Output of a DFT surrogate for materials that may not exist (not first-principles results).

* Zn15SnTa8N24 in P1, No. 1, temperature: 300: ML-DFT (r2SCAN) average lattice thermal conductivity κL at 300 K without isotope scattering (Boltzmann transport equation, r2SCAN) 8.4 W/(m·K)
* LiBa(CO3)(OH) in Pmn21, No. 31, at T = 300 K: ML-DFT (r2SCAN) lattice thermal conductivity κ_pure of isotopically pure material 1.53 W/(m·K)
* K6HfGa2P2O15 in P-3, No. 147, at T = 300 K: ML-DFT (r2SCAN) lattice thermal conductivity κ_pure of isotopically pure material 1.06 W/(m·K)
* Sr2Ag2ZrS5 in C2/m, No. 12, at T = 300 K: ML-r2SCAN+rVV10 lattice thermal conductivity κ_pure of isotopically pure material 0.87 W/(m·K)